Neural-network predictions for known or invented materials (not simulated directly):

Q: What does ML-r2SCAN+rVV10 give for amorphous Hf36Si28Ni27B9 oxide (remark: a learned potential made the glass)?
A: The modulus of elasticity is 100 GPa.

Q: What does ML-r2SCAN+rVV10 give for amorphous aluminum-hydrogen (46 at.% Al and 54 at.% H, density 2.182 g/cm³) (remark: a learned potential made the glass)?
A: The modulus of elasticity is 109 GPa.

Q: What does ML-r2SCAN+rVV10 give for amorphous germanium-silicon-tellurium-sulfur (15 at.% Ge, 4 at.% Si, 47 at.% Te and 34 at.% S) (remark: a learned potential made the glass)?
A: The modulus of elasticity is 17.2 GPa.

Task: estimate the ML-r²SCAN result for amorphous iron-zirconium-cobalt (57 at.% Fe, 27 at.% Zr and 16 at.% Co) (remark: a learned potential made the glass; the modulus is about 15% above a fully relaxed glass's).
Answer: modulus of elasticity 116 GPa